Surrogate-model predictions for real and hypothetical materials.

| Formula | Symmetry | Functional | Single-crystal elastic constant C66 [GPa] |
|---|---|---|---|
| Tl2CuO4 | I41/a | ML-r²SCAN+U | 41.4 |
| TiAg<sub>3</sub>Te<sub>4</sub> | No. 121 | ML-r²SCAN+rVV10 | 7.8 |
| InLa<sub>6</sub>Sb | No. 123 | ML-r²SCAN | 26.5 |
| LiEr<sub>2</sub>InRh<sub>2</sub>SeS<sub>7</sub> | Cc, #9 | ML-r²SCAN+rVV10 and r²SCAN | 35.4 |